Estimated by a model fitted to DFT

CdS(111)A [F-43m]/LaSeF(0001) [P6_3/mmc] interface
functional: ML-estimated r2SCAN+rVV10
W_sep: 0.96 J/m²

Fm-3m TiN(100) on P6/mmm ThIr5(10-10)
functional: ML-estimated r2SCAN+rVV10
W_sep: 2.41 J/m²

TaB(001) [Cmcm]/TiH2(101) [I4/mmm] interface
functional: ML-estimated r2SCAN+rVV10
W_sep: 3.45 J/m²

Ba2Nb5O9(001) [P4/mmm]/PrMg(100) [Pm-3m] interface
functional: ML-estimated r2SCAN+rVV10
W_sep: 1.99 J/m²

Ni3Ge(111) [Pm-3m]/TlAgTe(001) [Pnma] interface
functional: ML-estimated r2SCAN+rVV10
remark: this method failed a lab check: work of separation
W_sep: 1.67 J/m²

Pb(111) deposited on BaO(001)
functional: ML-estimated r2SCAN+rVV10
remark: this method failed a lab check: a work of adhesion's change between two substrates
W_sep: 0.55 J/m²

Pnma PdSi(101) on C2/m Ni3Sn4(100)
functional: ML-estimated r2SCAN+rVV10
W_sep: 2.85 J/m²

I4/mcm CoSn2(100) on P213 CoSi(111)
functional: ML-estimated r2SCAN+rVV10
W_sep: 2.59 J/m²

I-4 Ti3Ge(110) on Pm-3m FeNi3(110)
functional: ML-estimated r2SCAN+rVV10
W_sep: 4.42 J/m²

Fm-3m Au(100) on C2/m AlNbO4(110)
functional: ML-estimated r2SCAN+rVV10
remark: this method failed a lab check: work of separation
W_sep: 0.73 J/m²

CuZn(110) deposited on SrMoO4(112)
functional: ML-estimated r2SCAN+rVV10
remark: this method failed a lab check: a work of adhesion's change between two substrates
W_sep: 0.62 J/m²

MoB2(10-11) [R-3m]/Ni3P(110) [I-4] interface
functional: ML-estimated r2SCAN+rVV10
W_sep: 3.72 J/m²

Cmcm Pd3S(001) on Pnnm CuSe2(101)
functional: ML-estimated r2SCAN+rVV10
W_sep: 1.71 J/m²

Co(10-10) [P6_3/mmc]/Bi2O2Se(101) [I4/mmm] interface
functional: ML-estimated r2SCAN+rVV10
remark: this method failed a lab check: work of separation
W_sep: 1.63 J/m²

As(0001) [R-3m]/Sb2Te2Se(0001) [R-3m] interface
functional: ML-estimated r2SCAN+rVV10
remark: this method failed a lab check: work of separation
W_sep: 0.26 J/m²

Tc(0001) [P6_3/mmc]/Sr2TiO4(001) [I4/mmm] interface
functional: ML-estimated r2SCAN+rVV10
remark: this method failed a lab check: work of separation
W_sep: 1.16 J/m²